A fitted model's guesses for known or invented materials (not first-principles results)

Calculations on Mg2Hg6SO7 in P-3m1 with ML-DFT-r2SCAN yield a vibrational free energy (298 K) of -1 meV/atom. Calculations on SrMoTeS6 in P-31c with ML-DFT-r2SCAN yield a vibrational free energy (298 K) of -17 meV/atom.